Estimates, from a fitted model

Columns: ML-estimated enthalpy of formation [eV/atom]; ML-estimated compression modulus [GPa]; ML-estimated modulus of rigidity [GPa]; ML-estimated Debye temperature [K]
Sr0.6Ba0.4O0.96 -2.98 80 47.5 353
In2Si2S7 -0.79 33 17.1 252
Nb3O8 -2.79 120 51 424
Si3Os -0.18 190 107 463
AlCoO2 -2.40 200 106 694
CaIn2HBr7 -1.23 15 6.8 128
Ti2SeO7 -2.25 79 51 490
Dy4Si11Ta5Ti6 -0.77 140 90 407
CaSnF6 (R-3) -3.31 7.5 13.8 247
Ce0.96Hf0.04O2 -3.80 210 82 450
SbF5 -2.26 14 14.5 234
Mn(OH)2·H2O (Pmc21) -1.31 40 21.5 441
Te1.88V0.12Pb0.951 -0.24 34 13.8 134
Al0.59B0.41N -1.41 230 153 1059
EuCuSn -0.57 50 34.6 245
Sr2ZnAs2 -1.05 48 29.1 272
Cl3N 0.09 6.8 4.41 160
PHg2 (I4/mmm) 0.03 38 13.4 122
Li5Al3F14 -3.64 59 38.7 562
LiTl3 -0.12 32 7.0 97.7
Nd3ReS8 (P21/c) -1.66 72 33.3 274
Co2I5 -0.28 14 8.3 124
Mo(CuTe)3 -0.17 41 23.1 205
Ga4GeSe8 -0.69 41 21.4 237
Ce2As -1.10 57 33.3 227
Al4GeTe7 -0.55 25 13.7 190
K3Nb2 0.28 11 4.25 129
B4.222N0.03C0.97 -0.13 240 186 1453
BrF -0.58 10 6.0 144
CsNO2 -0.99 16 6.2 155
Fe11Rh2 -0.05 160 72 400
Mn6AlGaNiPt2 -0.41 130 60 319